-- ML-estimated highest phonon frequency of NaGe2Au is 296 cm⁻¹

-- ML-estimated highest phonon frequency of Al0.12Ga0.38In0.5As0.01P0.99 is 416 cm⁻¹